Estimates for ideal, clean interfaces

Formula & Functional & Remark & Work of separation W$_{sep}$ [J m-2] \\
\hline
PtSi (100) (Pnma)/CuSbS$_2$ (001) (Pnma) junction & ML-estimated r2SCAN+rVV10 & this method failed a lab check: work of separation & 1.78 \\
Pm-3m CuAu3(100) on P-3m1 ZrTe2(0001) & ML-estimated r2SCAN+rVV10 & - & 1.05 \\
P-3c1 Mg4Ta2O9(0001) on P63mc BeO(10-10) & ML-estimated r2SCAN+rVV10 & - & 1.49 \\
Pnma Co2Si(100) on I41/amd Sn(101) & ML-estimated r2SCAN+rVV10 & - & 3.21 \\
Mo$_2$GaC (0001) (P6$_3$/mmc)/Ir (100) (Fm-3m) junction & ML-estimated r2SCAN+rVV10 & - & 6.61 \\
CrB$_4$ (001) (Pnnm)/CaCrO$_4$ (101) (I4$_1$/amd) junction & ML-estimated r2SCAN+rVV10 & this method failed a lab check: work of separation & 1.31 \\
CoSi$_2$ (110) (Fm-3m)/ScPt (110) (Pm-3m) junction & ML-estimated r2SCAN+rVV10 & - & 2.96 \\
La (111)/LaScO$_3$ (001) (orthorhombic perovskite structure) stack & ML-estimated r2SCAN+rVV10 & this method failed a lab check: a work of adhesion's change between two substrates & 1.45 \\